Surrogate-model predictions

Within ML-estimated HSE06, the Ta_Si substitutional defect as a nearest neighbour of the Au-on-Si substitution in 4H-SiC (remark: shallow levels aren't counted) is found to have an energy of the 0/-1 transition above the valence band top of 1.42 eV.